Estimates, from a fitted model

Columns: ML-estimated incompressibility [gigapascals]; ML-estimated rigidity modulus [GPa]; ML-estimated highest phonon frequency [wavenumbers]; ML-estimated linear thermal expansion coefficient [10⁻⁶/K]
CuAsS3, 29.1, 17, 433, 13.9
FeN4, 53, 39, 1647, 18.1
GaH3, 8.8, 7.9, 2539, 27.1
EuPd3B0.16Si0.16, 125, 41, 300, 14.1
TbS2, 89, 47, 378, 13.2
Pd0.82Pt0.18, 211, 53, 219, 11.2
Ba6Ru2N6O, 58, 26, 866, 16.4
RuCu2Si, 185, 80, 354, 12.1